Surrogate-model predictions for known or invented materials (not first-principles results):

## amorphous Ge35As34Se31
ML-r2SCAN+D3 results
remark: a learned potential made the glass
formation energy per atom: 0.0 eV/atom

## As28Ga19Te50S3 glass
ML-r2SCAN+D3 results
remark: a learned potential made the glass
formation energy per atom: -0.1 eV/atom

## amorphous As20Te22Se58
ML-r2SCAN+D3 results
remark: a learned potential made the glass
formation energy per atom: 0.0 eV/atom

## Sb19Si13Te43Se25 glass
ML-r2SCAN+D3 results
remark: a learned potential made the glass
formation energy per atom: -0.1 eV/atom

## As20Sb11Ge14Si29Te26 glass
ML-r2SCAN+D3 results
remark: a learned potential made the glass
formation energy per atom: 0.0 eV/atom

## amorphous Si51Y29Al20 oxide
ML-DFT-r2SCAN results
remark: a learned potential made the glass
formation energy per atom: -3.2 eV/atom

## Si0.68Sc0.18Ti0.14O0.975N0.623 glass
ML-DFT-r2SCAN results
remark: a learned potential made the glass
formation energy per atom: -2.3 eV/atom

## 77.3SiO2-12.3Y2O3-10.4Al2O3 glass (mol%)
ML-DFT-r2SCAN results
remark: a learned potential made the glass
formation energy per atom: -3.1 eV/atom

## amorphous Si10Ga7Se63S20
ML-r2SCAN+D3 results
remark: a learned potential made the glass
formation energy per atom: -0.2 eV/atom

## ScO0.879N0.414 glass
ML-DFT-r2SCAN results
remark: a learned potential made the glass
formation energy per atom: -2.7 eV/atom

## amorphous Mg59Si27Sc14 oxide
ML-DFT-r2SCAN results
remark: a learned potential made the glass
formation energy per atom: -3.0 eV/atom

## amorphous Mg49Si35Y16 oxide
ML-DFT-r2SCAN results
remark: a learned potential made the glass
formation energy per atom: -3.1 eV/atom

## amorphous Ge30Sb10Si14Se46
ML-r2SCAN+D3 results
remark: a learned potential made the glass
formation energy per atom: -0.1 eV/atom

## Si0.52Ti0.48O1.769N0.154 glass
ML-DFT-r2SCAN results
remark: a learned potential made the glass
formation energy per atom: -2.8 eV/atom

## Al0.64Si0.36O0.929N0.5 glass
ML-DFT-r2SCAN results
remark: a learned potential made the glass
formation energy per atom: -2.3 eV/atom

## 94.2Ga2O3-5.8SrO glass (mol%)
ML-DFT-r2SCAN results
remark: a learned potential made the glass
formation energy per atom: -2.3 eV/atom